Rough figures, taken from calculations and perturbed at random

{"formula": "2H-MoS2", "sg": "P63/mmc", "case": "C on S's site next to Ti on Mo's site", "xc": "approximate hybrid DFT (HSE06)", "association energy (neutral pair from neutral constituents, positive if bound) [eV]": 0.6}
{"formula": "wurtzite GaN", "sg": "P63mc", "case": "Mn on Ga's site next to Zn on Ga's site", "xc": "approximate hybrid DFT (HSE06)", "trap level Et − Ev (0/-) [eV]": 1.14}
{"formula": "HfSiO4", "sg": "I41/amd", "case": "N on O's site next to a vacancy of O", "xc": "approximate hybrid DFT (HSE06)", "trap level Et − Ev (+/-) [eV]": 3.38}
{"formula": "AlN", "case": "tin hopping between interstitial positions, 4+ charge state", "xc": "approximate DFT (r2SCAN)", "remark": "r2SCAN's barrier changed by -0.40 eV from the smaller supercell to the larger, so it may not be converged in the cell's size; In r2SCAN a form with the displaced host atom further from the guest, or the host further rearranged, lies up to 0.5 eV below the lowest compact form", "barrier to migration along the (0 0 1) plane [eV]": 2.33}
{"formula": "alpha-Al2O3", "sg": "R-3c", "case": "Mg on Al's site next to a vacancy of O", "xc": "approximate hybrid DFT (HSE06)", "association energy (Mg_{Al}[-] + V_{O}[2+] → (Mg_{Al}–V_{O})[+], positive if bound) [eV]": 1.25}
{"formula": "ZnSe", "case": "vacancy-assisted diffusion of substitutional copper on zinc sites, 2- charge state, unpaired electrons: 1", "xc": "approximate hybrid DFT (HSE06)", "3D migration energy barrier Em [eV]": 1.63}
{"formula": "4H-SiC", "sg": "P63mc", "case": "S on C's site next to a vacancy of C", "xc": "approximate hybrid DFT (HSE06)", "remark": "S_C–v_C(+4) may not be converged", "association energy (S_{C}[2+] + V_{C}[2+] → (S_{C}–V_{C})[4+], positive if bound) [eV]": -1.16}
{"formula": "C", "sg": "Fd-3m", "case": "P on C's site next to a vacancy of C", "xc": "approximate hybrid DFT (HSE06)", "trap level Et − Ev (+/0) [eV]": 0.19}
{"formula": "alpha-quartz SiO₂", "sg": "#154", "case": "boron on the silicon site next to germanium on the silicon site", "xc": "approximate hybrid DFT (HSE06)", "association energy (B_{Si}[-] + Ge_{Si}[0] → (B_{Si}–Ge_{Si})[-], positive if bound) [eV]": 0.57}
{"formula": "cubic In₂O₃", "case": "tin on the indium site next to an indium vacancy", "xc": "approximate hybrid DFT (HSE06)", "association energy (neutral pair from neutral constituents, positive if bound) [eV]": 0.79}
{"formula": "YOF", "sg": "#166", "case": "zirconium hopping between interstitial positions, rhombohedral, 4+ charge state", "xc": "approximate hybrid DFT (HSE06)", "remark": "In r2SCAN the search met a form with two or more host atoms on other elements' sites, 3.4 eV under the path's top; The lowest form's or the saddle's largest moves, in the smaller cell and then in HSE06, add up to over 0.8 Å, so HSE06's value is less sure", "barrier to migration along the (0 0 1) plane [eV]": 3.33}
{"formula": "h-BN", "sg": "P63/mmc", "case": "Si on B's site next to a vacancy of B", "xc": "approximate hybrid DFT (HSE06)", "trap level Et − Ev (0/-) [eV]": 3}
{"formula": "rhombohedral perovskite AlLaO₃", "case": "calcium on the lanthanum site next to an oxygen vacancy", "xc": "approximate hybrid DFT (HSE06)", "association energy (Ca_{La}[-] + V_{O}[2+] → (Ca_{La}–V_{O})[+], positive if bound) [eV]": 0.45}
{"formula": "ZnGaInO₄", "sg": "#10", "case": "hydrogen hopping between interstitial positions, ordered crystalline, 1+ charge state", "xc": "approximate hybrid DFT (HSE06)", "E_mig along [0 1 0] [eV]": 0.21}
{"formula": "Ni", "case": "vacancy-assisted diffusion of substitutional palladium on nickel sites", "xc": "approximate DFT (r2SCAN)", "3D migration energy barrier Em [eV]": 1.27}
{"formula": "SnO", "sg": "P4/nmm", "case": "Cl migration by the vacancy mechanism, tetragonal, on O's site, paired with a vacancy of O, charge +3", "xc": "approximate DFT (r2SCAN)", "remark": "The lowest form's or the saddle's largest moves, in the smaller cell and then in HSE06, add up to over 0.8 Å, so HSE06's value is less sure", "barrier to migration along the (0 0 1) plane [eV]": 1.05}
{"formula": "HfZrO4", "sg": "Pc", "case": "La migration by the interstitial mechanism, ordered ferroelectric, charge +3", "xc": "approximate DFT (r2SCAN)", "remark": "r2SCAN's barrier changed by -0.43 eV from the smaller supercell to the larger, so it may not be converged in the cell's size; In r2SCAN a form with the displaced host atom further from the guest, or the host further rearranged, lies up to 0.4 eV below the lowest compact form; The r2SCAN search in 96 sites also met a path whose top is at only about 2.9 eV; The lowest form's or the saddle's largest moves, in the smaller cell and then in HSE06, add up to over 0.8 Å, so HSE06's value is less sure", "E_mig along [0 0 1] [eV]": 2.9}
{"formula": "AlAs", "case": "chlorine hopping between interstitial positions, 1- charge state", "xc": "approximate DFT (r2SCAN)", "remark": "r2SCAN's barrier changed by -0.40 eV from the smaller supercell to the larger, so it may not be converged in the cell's size", "3D migration energy barrier Em [eV]": 1.42}
{"formula": "β-Si₃N₄", "case": "carbon on the silicon site next to oxygen on the nitrogen site", "xc": "approximate hybrid DFT (HSE06)", "remark": "some electrons of C_Si–O_N(-3) may be the host's own; the host may rearrange around O_N(-1)", "association energy (C_{Si}[2-] + O_{N}[-] → (C_{Si}–O_{N})[3-], positive if bound) [eV]": 1.3}
{"formula": "sinoite (Si₂N₂O)", "case": "aluminum on the silicon site next to a nitrogen antisite on the oxygen site", "xc": "approximate hybrid DFT (HSE06)", "association energy (neutral pair from neutral constituents, positive if bound) [eV]": 0.27}
{"formula": "beta-Ga₂O₃", "case": "carbon on the oxygen site next to carbon on the oxygen site", "xc": "approximate hybrid DFT (HSE06)", "remark": "C_O–C_O(+6) may not be converged; C_O–C_O(+4) may not be converged; the host may rearrange around C_O–C_O(+4); the host may rearrange around C_O–C_O(+6)", "trap level Et − Ev (6+/4+) [eV]": 0.28}
{"formula": "YF3", "sg": "Pnma", "case": "Ta migration by the interstitial mechanism, orthorhombic, charge +2, unpaired electrons: 1", "xc": "approximate DFT (r2SCAN)", "E_mig along [0 1 0] [eV]": 1.82}
{"formula": "MgO", "sg": "Fm-3m", "case": "Na on Mg's site next to Na on Mg's site", "xc": "approximate hybrid DFT (HSE06)", "association energy (neutral pair from neutral constituents, positive if bound) [eV]": 0.51}
{"formula": "baddeleyite (ZrO₂)", "case": "scandium on the zirconium site next to silicon on the zirconium site", "xc": "approximate hybrid DFT (HSE06)", "remark": "the host may rearrange around Sc_Zr–Si_Zr(+2); the host may rearrange around Sc_Zr(+1)", "association energy (Sc_{Zr}[+] + Si_{Zr}[+] → (Sc_{Zr}–Si_{Zr})[2+], positive if bound) [eV]": 0.6}
{"formula": "zinc-blende GaAs", "sg": "F-43m", "case": "In on Ga's site next to a vacancy of As", "xc": "approximate hybrid DFT (HSE06)", "remark": "v_As can rearrange into a lower defect", "association energy (In_{Ga}[0] + V_{As}[-] + e⁻ → (In_{Ga}–V_{As})[2-], positive if bound) [eV]": 0.68}
{"formula": "cuprite Cu₂O", "case": "chlorine on the oxygen site next to sodium on the copper site", "xc": "approximate hybrid DFT (HSE06)", "remark": "Cl_O–Na_Cu(-1) has rearranged away from the named sites; the host may rearrange around Cl_O(-1)", "association energy (EF at the CBM, positive if bound) [eV]": 0.52}
{"formula": "rutile SnO₂", "sg": "#136", "case": "gallium on the tin site next to antimony on the tin site", "xc": "approximate hybrid DFT (HSE06)", "association energy (Ga_{Sn}[+] + Sb_{Sn}[+] → (Ga_{Sn}–Sb_{Sn})[2+], positive if bound) [eV]": -0.8}
{"formula": "monoclinic HfO₂", "sg": "#14", "case": "lutetium on the hafnium site next to an oxygen vacancy", "xc": "approximate hybrid DFT (HSE06)", "association energy (Lu_{Hf}[-] + V_{O}[-] → (Lu_{Hf}–V_{O})[2-], positive if bound) [eV]": 0.09}
{"formula": "WS2", "sg": "P63/mmc", "case": "Na migration by the interstitial mechanism, bulk 2H, charge +1", "xc": "approximate DFT (r2SCAN)", "remark": "r2SCAN's barrier changed by -0.16 eV from the smaller supercell to the larger, so it may not be converged in the cell's size", "barrier to migration along the (0 0 1) plane [eV]": 1.07}
{"formula": "cubic Y₂O₃", "sg": "#206", "case": "oxygen self-interstitial next to an oxygen self-interstitial", "xc": "approximate hybrid DFT (HSE06)", "trap level Et − Ev (0/2-) [eV]": 1.89}
{"formula": "GaP", "case": "vacancy-assisted diffusion of substitutional sulfur on phosphorus sites, 2- charge state", "xc": "approximate hybrid DFT (HSE06)", "3D migration energy barrier Em [eV]": 2.94}
{"formula": "CuAu-I ordered InGaAs2", "sg": "P-4m2", "case": "Be on Ga's site next to a vacancy of In, an ordered alloy", "xc": "approximate hybrid DFT (HSE06)", "remark": "Be_Ga–v_In can rearrange into a lower defect; v_In can rearrange into a lower defect", "association energy (Be_{Ga}[-] + V_{In}[-] → (Be_{Ga}–V_{In})[2-], positive if bound) [eV]": -0.06}